Properties predicted by machine learning for known or invented materials (not calculations).

GeSeS (P2_1/c, No. 14), fluorine atom occupying a selenium lattice site / ML-r²SCAN+rVV10 with HSE06 band edges (remark: further charges may be stable) / (-/0) CTL above the VBM 1.40 eV